PtSn$_4$LiK$_7$O$_{10}$ (space group C2/c, No. 15); ML-HSE; high-frequency dielectric constant ε$_∞$: 3.57
CoCd$_2$N$_2$ (space group I4/mmm, No. 139); ML-HSE; high-frequency dielectric constant ε$_∞$: 9.3
Cr$_3$Mg$_5$Ca$_2$O$_{18}$ (space group Pnma, No. 62); ML-r²SCAN+U+rVV10 and HSE06; high-frequency dielectric constant ε$_∞$: 3.27
Au$_2$Zn$_2$O$_3$ (space group Im$\bar{3}$, No. 204); ML-r²SCAN+U; high-frequency dielectric constant ε$_∞$: 7.06
AgMg2GaSe4 (space group Pmm2); ML-HSE; high-frequency dielectric constant ε$_∞$: 5.32
strontium chlorophosphate (space group I$\bar{4}$, No. 82); ML-r²SCAN; high-frequency dielectric constant ε$_∞$: 2.78
IrLa$_2$K$_2$O$_7$ (space group P2$_1$/m, No. 11); ML-r²SCAN; optical dielectric constant calculated with r2SCAN: 4.90
Co$_2$Tl$_3$Rb$_3$Cl$_{10}$ (space group C2, No. 5); ML-HSE; high-frequency dielectric constant ε$_∞$: 3.08